Estimated by a model fitted to DFT

| crystal | functional | remark | result |
|---|---|---|---|
| cubic ZrO2(111) with a Nb(111) overlayer | ML-predicted r2SCAN+rVV10 | this method failed a lab check: work of separation | interface separation energy 1.89 J/m2 |
| Pd(111) with a ScPt3(110) overlayer | ML-predicted r2SCAN+rVV10 | - | interface separation energy 3.67 J/m2 |
| ZrGe2(010) with a TbHg(110) overlayer | ML-predicted r2SCAN+rVV10 | - | interface separation energy 2.45 J/m2 |
| Ti3AlN(110) with a V3Sb(110) overlayer | ML-predicted r2SCAN+rVV10 | - | interface separation energy 5.38 J/m2 |
| CdTe(110) with a HfRu(100) overlayer | ML-predicted r2SCAN+rVV10 | this method failed a lab check: work of separation | interface separation energy 2.06 J/m2 |
| Fm-3m Co2MnSn(100) on Pnma TiB(001) | ML-predicted r2SCAN+rVV10 | - | interface separation energy 5.27 J/m2 |
| Fm-3m ThN(100) on I-42d MgGeAs2(100) | ML-predicted r2SCAN+rVV10 | this method failed a lab check: work of separation | interface separation energy 1.82 J/m2 |
| P213 PdGa(100) on I4/m Nb5Se4(110) | ML-predicted r2SCAN+rVV10 | - | interface separation energy 1.36 J/m2 |
| I4/mmm Rb2HgO2(101) on P-3m1 SnS2(0001) | ML-predicted r2SCAN+rVV10 | - | interface separation energy 0.22 J/m2 |
| Bi4Se3(0001) with a TaO2(100) overlayer | ML-predicted r2SCAN+rVV10 | - | interface separation energy 0.33 J/m2 |
| Pm-3m RuAl(110) on Cmcm TlI(001) | ML-predicted r2SCAN+rVV10 | this method failed a lab check: work of separation | interface separation energy 1.12 J/m2 |
| Pm-3m Ba3SnO(110) on Pna21 CdP2(100) | ML-predicted r2SCAN+rVV10 | this method failed a lab check: work of separation | interface separation energy 1.03 J/m2 |
| F-43m CdSe(100) on Fm-3m Mg2Ge(110) | ML-predicted r2SCAN+rVV10 | - | interface separation energy 0.91 J/m2 |
| TlInTe2(110) with a Rh2P(111) overlayer | ML-predicted r2SCAN+rVV10 | this method failed a lab check: work of separation | interface separation energy 1.5 J/m2 |
| Fe3Al(110) with a Ru5Si3(110) overlayer | ML-predicted r2SCAN+rVV10 | - | interface separation energy 4.86 J/m2 |
| Sr(001)/TaN(10−11) (ε-TaN type) | ML-predicted r2SCAN+rVV10 | this method has passed no lab check, and failed one on pairs that react | work of interfacial separation per unit area 1.93 J/m2 |
| Zn(0001)/ZrO2(210) (polar orthorhombic hafnia type) | ML-predicted r2SCAN+rVV10 | this method failed a lab check: a work of adhesion's change between two substrates | work of interfacial separation per unit area 0.84 J/m2 |
| ZrSi2(001) with a FeAl3Si2(100) overlayer | ML-predicted r2SCAN+rVV10 | - | interface separation energy 2.24 J/m2 |
| LiF(100) with a Ni2B(101) overlayer | ML-predicted r2SCAN+rVV10 | this method failed a lab check: work of separation | interface separation energy 0.49 J/m2 |
| TiGa3(101) with a TiSi(110) overlayer | ML-predicted r2SCAN+rVV10 | - | interface separation energy 2.87 J/m2 |
| RuO2(110) with a Cr3Si(100) overlayer | ML-predicted r2SCAN+rVV10 | - | interface separation energy 4.28 J/m2 |
| Y2BiO2(001) with a Ti3AlC2(0001) overlayer | ML-predicted r2SCAN+rVV10 | - | interface separation energy 3.34 J/m2 |
| SrSn2As2(0001) with a TmAu(110) overlayer | ML-predicted r2SCAN+rVV10 | - | interface separation energy 1.29 J/m2 |
| NaMgF3(010) with a SrSn(010) overlayer | ML-predicted r2SCAN+rVV10 | this method failed a lab check: work of separation | interface separation energy 0.67 J/m2 |
| P-3m1 HfTe2(0001) on P63/mmc Sr(0001) | ML-predicted r2SCAN+rVV10 | - | interface separation energy 1.28 J/m2 |
| I4/mmm NbGa3(001) on P-3m1 Sm2O2Se(01-11) | ML-predicted r2SCAN+rVV10 | this method failed a lab check: work of separation | interface separation energy 1.34 J/m2 |
| Cu3Sn(100) with a TaGe2(10-11) overlayer | ML-predicted r2SCAN+rVV10 | - | interface separation energy 2.18 J/m2 |
| P-6m2 NbN(10-11) on I4/mmm In(001) | ML-predicted r2SCAN+rVV10 | - | interface separation energy 2.52 J/m2 |
| Pnma TiSi(110) on Fm-3m PbF2(111) | ML-predicted r2SCAN+rVV10 | this method failed a lab check: work of separation | interface separation energy 1.14 J/m2 |
| YH2(111) with a Fe(110) overlayer | ML-predicted r2SCAN+rVV10 | - | interface separation energy 2.49 J/m2 |
| MgI2(0001) with a LaNi2(110) overlayer | ML-predicted r2SCAN+rVV10 | this method failed a lab check: work of separation | interface separation energy 0.35 J/m2 |
| Mo2C(101) with an YSi(111) overlayer | ML-predicted r2SCAN+rVV10 | - | interface separation energy 3.28 J/m2 |